Surrogate-model predictions

Ga(001)/TiO2(112) (I41/amd); surrogate r2SCAN+rVV10 (remark: this method failed a lab check: work of separation); work of separation 0.47 J/m²
Ca(001)/ZrO2(001) (baddeleyite type) interface; surrogate r2SCAN+rVV10 (remark: this method failed a lab check: a work of adhesion's change between two substrates); work of separation 1.67 J/m²